Estimates for ideal, clean interfaces

crystal	theory	remark	interfacial work of separation [J/m²]
Fm-3m NbN(100) on top of Pm-3m LuMg(110)	ML-estimated r²SCAN+rVV10	-	2.79
Cmcm LaRh(010) on top of P63/mmc Zn(0001)	ML-estimated r²SCAN+rVV10	-	1.76
Pnma Pt3Ge2(001) on Fm-3m Pt(111)	ML-estimated r²SCAN+rVV10	-	2.84
P63/mcm Y5Si3(10-10) on Pm-3m TiRe(110)	ML-estimated r²SCAN+rVV10	-	3.88
I4/mmm In(101) on top of P63/mmc CaIn2P2(0001)	ML-estimated r²SCAN+rVV10	this method failed a lab check: work of separation	1.43
Mg(0001) on SiO2(100) (rutile structure)	ML-estimated r²SCAN+rVV10	this method failed a lab check: a work of adhesion's change between two substrates	0.47
Pnma SrZrO3(010) on top of Fm-3m LiF(100)	ML-estimated r²SCAN+rVV10	-	1.09
Imm2 Cu2GeTe3(121) on top of Fm-3m K2Se(111)	ML-estimated r²SCAN+rVV10	this method failed a lab check: work of separation	0.47
P63/mmc Zn(0001) on top of R-3m Ba2PCl(10-14)	ML-estimated r²SCAN+rVV10	this method failed a lab check: work of separation	0.94
Fd-3m La2Hf2O7(110) on top of I4mm BaSrTi2O6(100) [perovskite (110)]	ML-estimated r²SCAN+rVV10	-	0.78
P42/mnm Ti2N(110) on top of P63/mmc Ti(10-10)	ML-estimated r²SCAN+rVV10	-	4.56
P63/mmc Mo2GaC(0001) on P-3m1 CaO2H2(0001)	ML-estimated r²SCAN+rVV10	this method failed a lab check: work of separation	0.74
Fm-3m PbSe(111) on top of R-3m Al4C3(0001)	ML-estimated r²SCAN+rVV10	-	0.45
interface between Os(0001) and GaN(11−20)	ML-estimated r²SCAN+rVV10	this method failed its lab check	2.56
interface between Ni(111) and ScB2(10−11)	ML-estimated r²SCAN+rVV10	this method has passed no lab check, and failed one on pairs that react	4.14
interface between Sb(0001) and LiTaO3(11−20)	ML-estimated r²SCAN+rVV10	this method failed a lab check: a work of adhesion's change between two substrates	0.34